# Learned estimates of DFT results (not calculations)

crystal; space group; theory; ΔEf [eV/atom]
hexagonal lanthanum manganese aluminum sulfide La3MnAlS7; P63, #173; ML-r2SCAN; -2.07
rhombohedral copper iron aluminum oxide Cu2FeAlO4; R-3m, #166; ML-r2SCANh; -1.82
tetragonal zirconium oxide Zr3O; P42/n, #86; ML-r2SCAN; -1.48
monoclinic scandium copper sulfide Sc8Cu7S15; Pm, #6; ML-r2SCAN; -1.51